The numbers that follow are not calculations or measurements: all are machine-learned estimates of what the specified method would give. Some random noise has been added.

The segregation energy (final minus initial energy as the dopant leaves the semiconductor interior for the best interface site) that surrogate r2SCAN assigns to S substituting for Si at the SiGe(001) face beneath a layer of a-Dy2O3 (remark: an idealized interface; a learned potential made the glass) is -1.5 eV.
For the Ir2Si (Co2Si type)/Ge(001) heterointerface hosting an interstitial Cl atom (remark: an idealized interface), we find the surrogate r2SCAN segregation energy (dopant energy at the best interface site minus that inside the semiconductor) to be -1.74 eV.
At the surrogate HSE06 level, the binding energy for neutral defects (isolated defects minus complex) for Sb on Al's site next to interstitial C in theta-Al2O3 (C2/m) is about 3.20 eV.
The surrogate r2SCAN value of the relaxed work of separation (impurity left on the energetically preferred surface) for an interface holding 10.7 atoms of O per square nanometre between NiAl(110) and α-MoB-structured WB(110) (remark: not checked against measurements) is 0.1 J/m2.
The short answer is that the surrogate r2SCAN segregation energy (energy change on moving the dopant from inside the semiconductor to its most stable interface site) for Ga occupying one Si site at an interface site in the Pd3P/SiGe(001) stack (remark: an idealized interface) is -0.68 eV.
For the TiN(001)/rhombohedral trifluoride-structured AlF3(01-12) boundary decorated with Ti at a coverage of 0.10 ML (remark: this method failed a lab check: a work of adhesion's change between two substrates), the relaxed film-substrate work of separation at the surrogate r2SCAN+rVV10 level of theory is 0.8 J/m2.
In this work, the relaxed work of separation for RuAl(110) in contact with Y-terminated aluminium diboride-structured YB2(11-21) across an interface containing 3.5e14 N atoms per square centimetre (remark: not checked against measurements) at the surrogate r2SCAN level is 1.3 J/m2.
The predicted binding energy of the complex for neutral defects (> 0 is attractive) for an As–N defect pair (As_O–Nᵢ) in cuprite (Cu₂O), using surrogate HSE06, is 1.5 eV.
Our surrogate HSE06 estimate of the vacancy-dopant cluster binding energy (amount by which the neutral cluster lies below all its isolated neutral parts) for a vacant site bordered by one Mg and one Sn in substitutional positions in diamond-cubic Ge (Fd-3m) is about 2.3 eV.
With surrogate HSE06, the pair binding energy (> 0 is attractive) for neutral pair from neutral constituents for interstitial C next to interstitial Sc in zinc-blende GaP (F-43m) is 2.9 eV.
